{"compound": "rhombohedral AgGdSe2", "space_group": "R-3m", "system": "interstitial Se diffusion, path: the easiest", "method": "ML-HSE06 on a learned potential's paths", "migration energy [eV]": 0.4}
{"compound": "tetragonal SnCdAg2S4", "space_group": "I-42m", "system": "antisite Sn on the Cd sublattice, at the chemical potential limit most favorable to the defect", "method": "ML-r²SCAN+rVV10 with HSE06 band edges", "remark": "further charges may be stable", "formation energy with the Fermi level at midgap [eV]": 0.9}